However they are worded, all statements below give machine-learned estimates of the named method's results, not calculations or measurements. Some random noise has been added.

The ML-r2SCAN segregation energy per dopant atom for a single Sb atom replacing Si at the boundary between Si(110) and a film of V (remark: an idealized interface) is -0.71 eV.
Using ML-r2SCAN+rVV10, we find that the relaxed work of adhesion for Au(111) in contact with OsO2(110) (rutile structure) across an interface containing 4.3e14 atoms/cm² of Ti (remark: this method has passed no lab check, and failed one on pairs that react) is about 2.2 J/m2.
We consider a cluster of one Al and two S substituted next to a vacancy in silicon (remark: all defects neutral), for which the ML-HSE06 total binding energy is 6.74 eV.
According to ML-r2SCAN+rVV10, the interfacial work of separation for the interface between V(110) and orthorhombic perovskite-type LaInO3(100) containing 4.3e14 O atoms per square centimetre (remark: this method failed a lab check: a work of adhesion's change between two substrates) equals 2.8 J/m².
For N at a site normally held by Si at the plane of contact between Pt and Si(111) (remark: an idealized interface), the segregation energy (best interface site versus semiconductor bulk, negative values favour pile-up) at the ML-r2SCAN level of theory is -1.9 eV.
For Te on the Ge sublattice immediately neighbouring a single Cl atom replacing Ge in germanium (remark: all defects neutral), we find the ML-HSE06 pairwise binding energy to be 2.0 eV.
